Properties predicted by machine learning for possibly hypothetical materials (not first-principles results)

With ML-r2SCAN+rVV10, we obtain for cubic InRu₂Ge(221) in Fm-3m, #225 a work function of 4.5 eV.
Calculations on orthorhombic MnAm₂Nb₃(011) in Immm, #71 with ML-r²SCAN yield a work function of 3.0 eV.
With ML-r²SCAN, we obtain for rhombohedral Ta₂GaC(0001) in R3m, #160 a work function of 4.7 eV.
Calculations on the (102) surface of Tm2AlTe in Pmmn with ML-r²SCAN yield a work function of 3.6 eV.
With ML-r²SCAN, we obtain for orthorhombic Y₂Cu₂Ag(110) in Cmmm, #65 a work function of 3.3 eV.
With ML-r²SCAN, we obtain for hexagonal Nb₂PtGa₃(10-11) in P6₃/mmc, #194 a work function of 4.3 eV.
Calculations on tetragonal HfNbN₂(210) in P4/mmm, #123 with ML-r²SCAN yield a work function of 2.9 eV.
With ML-r²SCAN, we obtain for tetragonal Mg₅PdPt₄(112) in P4/mmm, #123 a work function of 4.1 eV.
With ML-r²SCAN, we obtain for cubic Fe₂CoPd(100) in Fm-3m, #225 a work function of 4.3 eV.
With ML-r²SCAN, we obtain for tetragonal TaMo(102) in P4/nmm, #129 a work function of 4.6 eV.
Calculations on tetragonal Th₂CuAl(107) in P4/mmm, #123 with ML-r²SCAN yield a work function of 3.3 eV.
Calculations on orthorhombic LiCrAsO(221) in Pmma, #51 with ML-r²SCAN yield a work function of 4.1 eV.
With ML-r²SCAN, we obtain for trigonal As₂O(11-20) in P-3m1, #164 a work function of 4.6 eV.
With ML-r²SCAN, we obtain for orthorhombic Zr₃Sc₃P₂(100) in Pmm2, #25 a work function of 3.4 eV.
Calculations on the (100) surface of Er3Sc3CuSiSn7 in P4/mmm with ML-r²SCAN yield a work function of 4.1 eV.
Calculations on the (001) surface of AlCoGe2 in Cmcm with ML-r²SCAN yield a work function of 4.5 eV.